Estimates, from a fitted model

For each compound: ML-estimated Young's modulus [GPa]; ML-estimated thermal conductivity κ [W/(m K)]; ML-estimated bulk modulus B [GPa]
LuMn6Ga4.2Ge1.8, 160 7.4 100
Hf0.34Nb0.66B2, 545 83 280
Cr2O10P4Si, 100 3.38 56
Hf0.08Ti0.92, 120 16.2 100
CoMnO7P2, 120 3.19 100
F3Ga2, 34 2.58 26
BiMn2SrTe, 54 1.93 38
NdMn5.13Fe0.87Si6, 270 4.49 150
Nb2P0.08As0.92C, 320 28.5 220
Ca2GdNbO6, 180 1.97 140
AlNTa2, 280 25.4 230
AsCoZr, 240 7.8 170
KFe1.96Zr0.04As2, 56 2.86 41
Cu6Ge0.4Sn4.6, 100 39.1 90
Y0.4Zr0.6, 76 11.4 63
GeO7V2, 90 4.24 50
Pd3Se4, 57 7.7 61
CuIrOSe [P4/nmm, tetragonal], 90 3.54 120
Al0.9Cr0.1C, 280 12.4 180
C9STi2V8, 380 14.0 240
PtSi2, 190 30.1 170
Y6MgAu7Co2Ge4, 120 3.95 110
Tm0.4V0.6, 77 6.5 79
Ag0.05Li2.95P11, 57 4.41 32